{"formula": "a-GaWSiTe (atomic ratio Ga:W:Si:Te = 11:5:19:65)", "xc": "ML-r2SCAN+rVV10", "remark": "a learned potential made the glass", "mass per unit volume [g/cm³]": 4.9}